Machine-learning estimates, not calculations

Compound & Symmetry & Case & Method & Remark & Result \\
\hline
beta-Si3N4 & P63/m & Na on Si's site next to O on N's site & estimated HSE06 & - & binding energy of the -2 complex 3.64 eV \\
monoclinic ZrO2 & P21/c & single W atom replacing Zr as a nearest neighbour of the Ca_Zr substitutional defect & ML-HSE06 & - & binding energy associated with Ca_Zr(-2) + W_Zr(0) → Ca_Zr–W_Zr(-2) 0.15 eV \\
zinc-blende GaAs & F-43m & Zn_Ga substitutional defect and the N_i defect on neighbouring sites & ML-estimated HSE06 & - & binding energy (positive if they attract) (between neutral defects) 0.94 eV \\
4H-SiC & - & nearest-neighbour pair of one In atom in place of a host C atom and B on the C sublattice & ML-predicted HSE06 & shallow levels aren't counted & -1/-2 thermodynamic level below the CBM 0.77 eV \\
beta-Ga2O3 & C2/m & interstitial Ni and one Be atom in an interstitial position side by side & ML-HSE06 & - & complex binding energy, Be_i(+2) + Ni_i(0) → Be_i–Ni_i(+2) 0.23 eV \\
InGaZnO4 & P2/m & Mg_Zn substitutional defect and substitutional P on the Zn site on neighbouring sites, an ordered alloy & ML-estimated HSE06 & shallow levels aren't counted & +3/+1 ionization level above the VBM 2.3 eV \\
diamond & - & Zn_C-V_C complex & ML-predicted HSE06 & shallow levels aren't counted & location of ε(+1/0) above the valence band edge 0.38 eV \\
α-quartz SiO2 & - & Zn on Si's site next to a vacancy of O & ML-HSE06 & - & association energy for Zn_Si(-1) + v_O(0) → Zn_Si–v_O(-1) 3.25 eV \\
wurtzite AlN & - & vacant Al site in the first coordination shell of a vacancy left by a missing Al atom & surrogate HSE06 & shallow levels aren't counted & transition level above valence band (-5/-6) 3.89 eV \\
bixbyite In2O3 & - & vacancy of O next to interstitial Ni & ML-predicted HSE06 & shallow levels aren't counted & ε(+4/+2) above the valence band maximum 1.3 eV \\
alpha-Al2O3 & R-3c & Be_Al-V_Al complex & ML-estimated HSE06 & - & binding energy (positive if they attract) (Be_Al(-1) + v_Al(-3) → Be_Al–v_Al(-4)) -1.15 eV \\
Si-I & - & single F interstitial paired with a single S atom replacing Si at nearest-neighbour distance & surrogate HSE06 & - & binding energy evaluated at mid-gap 1.53 eV \\
ZnO & P63mc & Co migration by the interstitial mechanism, wurtzite, charge 0 & estimated r2SCAN & - & migration barrier 0.5 eV \\
HfSiO4 & I41/amd & C_O-Cl_i complex & ML-HSE06 & - & binding energy of the complex formed via C_O(+5) + Cl_i(+1) → C_O–Cl_i(+6) 1.16 eV \\
zinc-blende AlAs & F-43m & Cd occupying one Al site directly beside Ca substituting for Al & ML-predicted HSE06 & - & association energy for Ca_Al(+1) + Cd_Al(-1) → Ca_Al–Cd_Al(0) 0.34 eV \\
m-HfO2 & - & Li atom at an interstitial site beside Si on the Hf site & ML-estimated HSE06 & shallow levels aren't counted & +1/0 thermodynamic level (from VBM) 4.52 eV \\
wurtzite BeO & - & yttrium atom occupying a beryllium site next to a V_O vacancy & estimated HSE06 & shallow levels aren't counted & location of ε(0/-1) above the valence band edge 6.92 eV \\
hexagonal BN & - & Cl on N's site next to Na on B's site & surrogate HSE06 & shallow levels aren't counted & +1/0 level, VBM-referenced 2.39 eV \\
periclase (MgO) & - & C_O-Cr_i complex & ML-HSE06 & - & complex binding energy, C_O(+2) + Cr_i(+3) → C_O–Cr_i(+5) -0.69 eV \\
TiO2 & I41/amd & Mn migration by the interstitial mechanism, anatase, charge +2 & surrogate HSE06 & - & migration barrier 0.83 eV \\
zinc-blende SiGe & - & substitutional K on the Si site paired with substitutional Sb on the Ge site at nearest-neighbour distance, an ordered alloy & ML-predicted HSE06 & - & binding energy of the pair in charge state 0 0.81 eV \\
rutile SnO2 & - & +1 state of Br atom at an interstitial site & ML-predicted r2SCAN & - & energy barrier for diffusion (excluding formation) 0.51 eV \\
ZnTe & - & Sb atom at an interstitial site in the -1 charge state, zinc-blende & ML-estimated HSE06 & - & migration barrier 0.84 eV \\
hexagonal La2O3 & - & N occupying one O site as a nearest neighbour of one Sn atom in place of a host La atom & surrogate HSE06 & shallow levels aren't counted & ε(-2/-4) − E_V 5.06 eV \\